Values estimated by a neural network for possibly hypothetical materials (not first-principles results).

crystal & theory & result \\
\hline
In$_{0.0625}$Ga$_{0.9375}$N/In$_{0.375}$Al$_{0.625}$N interface grown on GaN(0001) & ML-HSE06+SOC & predicted bandgap of In$_{0.0625}$Ga$_{0.9375}$N 3.0 eV \\
In0.625Al0.375As/In0.6875Al0.0625Ga0.25As0.75P0.25 on InP(110) & ML-HSE06+SOC & predicted bandgap of In$_{0.625}$Al$_{0.375}$As 1.2 eV \\